Learned estimates of DFT results for real and hypothetical materials (not simulated directly):

| formula | space group | case | theory | remark | result |
|---|---|---|---|---|---|
| glassy Sn22.6Zn7.4In7O63 | - | - | ML-r2SCAN+rVV10 | a learned potential made the glass | Young's modulus 120 GPa |
| F16H3N2OP3 | P21/m | - | ML-r2SCAN+rVV10 | without LO-TO splitting | top zone-centre optical mode 3620 cm-1 |
| Fe2Cr3Pd2 | C2/m | - | ML-DFT (r2SCAN) | - | intraband plasma frequency 2.7 eV |
| glassy tin-germanium-tellurium (34 at.% Sn, 31 at.% Ge and 35 at.% Te) | - | - | ML-r2SCAN+rVV10 | a learned potential made the glass | dens. 5.8 g/cm³ |
| Ca3BN3 | P4/mmm | V on Ca's site | ML-r2SCAN with HSE06 band edges | further charges may be stable | (+1/0) donor level above the valence band 1.0 eV |
| glassy Ti15.6Nb12.7La3.5O68.2 | - | - | ML-r2SCAN+rVV10 | a learned potential made the glass | dens. 4.5 g/cm³ |
| La7Sc21Tl2Te42Se3 | P21/m | - | ML-r2SCAN+rVV10 | - | E_f -1.5 eV per atom |
| Ca3Mg7Sn4 | C2/m | - | ML-DFT (PBEsol) | - | electrical resistivity at 300 K 48 uOhm cm |
| Pd (111)–MgF2 (101) interface | - | - | ML-r2SCAN+rVV10 with HSE06 band edges | - | E_c − E_F at the interface 3.9 eV |
| Na2YInSe4 | P2/c | Y migration by the vacancy mechanism, charge: 1, path: the easiest | ML-HSE06 on a learned potential's paths | - | activation energy for migration 1.5 eV |
| Y2Sc6O (yttrium scandium oxide) | I4/mmm | - | ML-r2SCAN+U+rVV10 | - | E_f -0.6 eV per atom |
| glassy gallium-antimony-tellurium-selenium (6 at.% Ga, 14 at.% Sb, 10 at.% Te and 70 at.% Se) | - | - | ML-hybrid DFT (HSE06) | a learned potential made the glass | predicted energy gap excluding band tails 1.5 eV |
| LaInSn2 | Cmcm | (041) surface | ML-DFT (r2SCAN) | - | surface energy γ 0.6 J m-2 |
| La-Rh-Zn compound LaRhZn | Cmcm | (011) face | ML-DFT (r2SCAN) | - | electron work function 2.9 eV |
| Fe2CoTe4 (iron cobalt telluride) | Pm | - | ML-DFT (r2SCAN) | - | incompressibility 29 GPa |
| Bi impurity in Ni at T = 750 K | - | - | ML-DFT (r2SCAN) | - | intergranular segregation free energy -1.1 eV |
| (11-2)-oriented Ca2S4Si surface | P21/m | - | ML-r2SCAN+rVV10 | - | surface energy γ 0.5 J m-2 |
| Nb-Pd-Ga compound Nb2PdGa2 | P4/mbm | - | ML-DFT (r2SCAN) | - | shear modulus 94 GPa |
| GeTe7Tl4 | P-3m1 | vacancy-mediated tellurium self-diffusion, ion charge: -2, path: the easiest | ML-r2SCAN+rVV10 on a learned potential's paths | - | activation energy for migration 0.8 eV |
| Sr3Y2O8 (strontium yttrium oxide) | C2/m | (110) face, from the bulk band edges | ML-DFT (r2SCAN) | - | E_vac − E_VBM 4.1 eV |
| Mo3AlGe5 (molybdenum aluminum germanide) | C2 | (11-1) face | ML-DFT (r2SCAN) | - | electron work function 4.5 eV |
| amorphous Pb51Y23Ba22Fe4 oxide | - | - | ML-r2SCAN with HSE06's shift | a learned potential made the glass; this method failed a lab check | predicted Tauc bandgap E_g 2.6 eV |
| Ba2Cd6O7S4Sr3 | P3m1 | - | ML-DFT (r2SCAN) | without LO-TO splitting | top zone-centre optical mode 546 cm-1 |
| O2Ra2SeTeZn2 | P3m1 | at a temperature of 300 K | ML-DFT (r2SCAN) | - | phonon thermal conductivity of the isotopically pure crystal 2.6 W m⁻¹ K⁻¹ |